Surrogate-model predictions:

At the ML-hybrid DFT (HSE06) level, the (001) surface of AgAl5Te8 (space group P-42m) (from the bulk band edges) shows an IP of 5.07 eV.
According to ML-DFT (r2SCAN), the (10-1) face of monoclinic SrWTeO7 (space group P21/c) has an IP of 7.26 eV.
At the ML-r2SCAN+rVV10 with HSE06 band edges level, TiTe2/single-layer PtTe2 (remark: this method failed a lab check) shows an n-type Schottky barrier of 0.84 eV.
According to ML-hybrid DFT (HSE06), orthorhombic NiTb2Se4 (space group Pnma) (remark: 4f levels left out) has a predicted energy gap of 1.55 eV.
At the ML-HSE06 + SOC level, the GaAs/Si1−xGex (x = 0.03125) heterojunction, coherently strained to (110)-oriented GaAs (remark: this method failed a lab check) shows a conduction band lineup (Si0.96875Ge0.03125 measured from GaAs) of -0.40 eV.
According to ML-r2SCAN+rVV10 with HSE06 band edges, TaC(100)/single-layer ZrSe2 (remark: this method failed a lab check) has an n-type Schottky barrier of 0.23 eV.
According to ML-DFT (r2SCAN), silicon zinc tellurium oxide glass (Zn/(Si+Zn+Te) = 0.31, Te/(Si+Zn+Te) = 0.07) (remark: a learned potential made the glass) has a low-frequency dielectric constant of 6.19.
At the ML-hybrid DFT (HSE06) level, an In interstitial (In_i) in triclinic CuIn3Se5 (space group P1) (remark: further charges may be stable) shows a (+1/0) level relative to the valence band maximum of 1.17 eV.
At the ML-PBE0 level, KTlCO3 (space group C2/c) shows an optical permittivity ε_opt of 2.95.
According to ML-r2SCAN with hybrid band edges, the amorphous Zr0.9Hf0.1O1.71N0.19/3C-SiC interface (remark: a learned potential made the glass; this method failed a lab check) has a conduction-band offset ΔE_c (Zr0.9Hf0.1O1.71N0.19 relative to 3C-SiC) of 1.67 eV.
According to ML-RPBE, the (01-11) face of trigonal Mg3Pt6BiGa2 (space group P3) has a Cl adsorption energy (RPBE) of -1.11 eV.
According to ML-r2SCAN on a learned potential's paths, Ra vacancy diffusion in hexagonal Ra2InAlO5 (space group P63/mmc) (ion charge: 2, path: the easiest) has a migration energy ΔE_m of 1.79 eV.